Estimates, from a fitted model

For each compound: ML-estimated band gap [eV]; ML-estimated incompressibility [GPa]; ML-estimated total thermal conductivity [W/(m K)]
CsPbI2.26Br0.74 | 2.0, 12.7, 0.234
Mn2Fe2C10Br2O11 | 3.3, 26.5, 2.94
ReS0.94Te0.06Se | 1.3, 93, 9.8
Tl0.05Rb1.95BaNb2Se11 | 1.5, 19.0, 0.55
Zn2Fe2SiO7 | 2.5, 164, 4.05
BaNb2As2O11 (R-3m) | 3.4, 55, 2.16
BiSI0.6Br0.4 | 1.7, 24.8, 0.66
Li2NiGe3S8 | 2.2, 34.2, 1.82